# Predictions of a model fitted to DFT for known or invented materials (not first-principles results)

Q: What does ML-DFT (r2SCAN) give for cubic W3Sb7 (No. 229)?
A: The phonon-limited resistivity at 300 K is 223 μΩ cm.

Q: What does ML-DFT (r2SCAN) give for hexagonal ZrFe2 (No. 194)?
A: The phonon-limited resistivity at 300 K is 38.2 μΩ cm.

Task: estimate the ML-DFT (r2SCAN) result for LaAl2 (Fd-3m).
Answer: phonon-limited resistivity at 300 K 50 μΩ cm

Task: estimate the ML-DFT (r2SCAN) result for B13C2 (R-3m).
Answer: phonon-limited resistivity at 300 K 52 μΩ cm

Task: estimate the ML-DFT (r2SCAN) result for tetragonal Nb2Se (No. 129).
Answer: phonon-limited resistivity at 300 K 140 μΩ cm

Task: estimate the ML-DFT-PBEsol result for tetragonal Fe5CoRu2 (No. 87).
Answer: phonon-limited resistivity at 300 K 16.7 μΩ cm

Q: What does ML-DFT (r2SCAN) give for orthorhombic Hf6RuRh (No. 62)?
A: The phonon-limited resistivity at 300 K is 98 μΩ cm.

Q: What does ML-DFT (r2SCAN) give for monoclinic Nb5Si6 (No. 11)?
A: The phonon-limited resistivity at 300 K is 55 μΩ cm.

Task: estimate the ML-DFT (r2SCAN) result for ZrTa2Ag (P4/nmm).
Answer: phonon-limited resistivity at 300 K 31.1 μΩ cm

Task: estimate the ML-DFT (r2SCAN) result for orthorhombic NbCoGe (No. 62).
Answer: phonon-limited resistivity at 300 K 51 μΩ cm

Q: What does ML-PBEsol + SOC give for hexagonal Ca2PtGe3 (No. 191)?
A: The phonon-limited resistivity at 300 K is 36.1 μΩ cm.

Task: estimate the ML-PBEsol + SOC result for tetragonal LaYSnPt2 (No. 105).
Answer: phonon-limited resistivity at 300 K 49 μΩ cm

Q: What does ML-DFT (r2SCAN) give for rhombohedral La2ThB6C3 (No. 166)?
A: The phonon-limited resistivity at 300 K is 33.8 μΩ cm.

Task: estimate the ML-DFT (r2SCAN) result for orthorhombic LiTa2O5 (No. 63).
Answer: phonon-limited resistivity at 300 K 66 μΩ cm

Task: estimate the ML-DFT (r2SCAN) result for monoclinic Ni5Pd15Pt28 (No. 6).
Answer: phonon-limited resistivity at 300 K 22.7 μΩ cm

Task: estimate the ML-DFT (r2SCAN) result for tetragonal ZrH2 (No. 139).
Answer: phonon-limited resistivity at 300 K 16.7 μΩ cm

Task: estimate the ML-DFT-PBEsol result for monoclinic NiIn4C2 (No. 11).
Answer: phonon-limited resistivity at 300 K 18.7 μΩ cm

Q: What does ML-DFT (r2SCAN) give for monoclinic Ca6C (No. 6)?
A: The phonon-limited resistivity at 300 K is 22.4 μΩ cm.

Q: What does ML-DFT-PBEsol give for tetragonal V3Ge (No. 86)?
A: The phonon-limited resistivity at 300 K is 187 μΩ cm.

Task: estimate the ML-DFT (r2SCAN) result for LaYV2 (Amm2).
Answer: phonon-limited resistivity at 300 K 156 μΩ cm

Task: estimate the ML-DFT (r2SCAN) result for cubic Nb2N (No. 227).
Answer: phonon-limited resistivity at 300 K 44.5 μΩ cm

Q: What does ML-DFT (r2SCAN) give for cubic Ti3PbH (No. 221)?
A: The phonon-limited resistivity at 300 K is 67 μΩ cm.

Q: What does ML-DFT (r2SCAN) give for Hf3Al2C (P4132)?
A: The phonon-limited resistivity at 300 K is 98 μΩ cm.

Task: estimate the ML-DFT (r2SCAN) result for tetragonal ScPdC2 (No. 129).
Answer: phonon-limited resistivity at 300 K 29.9 μΩ cm

Task: estimate the ML-PBEsol + SOC result for tetragonal MgRhGa (No. 107).
Answer: phonon-limited resistivity at 300 K 14.9 μΩ cm

Task: estimate the ML-DFT (r2SCAN) result for cubic ordered Hf0.5Zr0.5Mo (No. 225).
Answer: phonon-limited resistivity at 300 K 23.7 μΩ cm

Task: estimate the ML-DFT (r2SCAN) result for trigonal MgNb2 (No. 164).
Answer: phonon-limited resistivity at 300 K 33.8 μΩ cm

Q: What does ML-DFT (r2SCAN) give for monoclinic CaLaN4 (No. 5)?
A: The phonon-limited resistivity at 300 K is 35.4 μΩ cm.

Q: What does ML-DFT-PBEsol give for cubic Mg2Zn4Te7 (No. 227)?
A: The phonon-limited resistivity at 300 K is 79 μΩ cm.

Q: What does ML-PBEsol + SOC give for hexagonal Ti2TeAs (No. 194)?
A: The phonon-limited resistivity at 300 K is 45.0 μΩ cm.

Q: What does ML-DFT (r2SCAN) give for cubic Sr3InN (No. 221)?
A: The phonon-limited resistivity at 300 K is 66 μΩ cm.

Q: What does ML-DFT-PBEsol give for rhombohedral Pd6Ga (No. 166)?
A: The phonon-limited resistivity at 300 K is 12.6 μΩ cm.